Estimates for ideal, clean interfaces

{"formula": "monoclinic bismuth oxide (010) with an orthorhombic barium zinc oxysulfide (110) overlayer", "xc": "ML-predicted r2SCAN+rVV10", "work of separation [J m-2]": 1}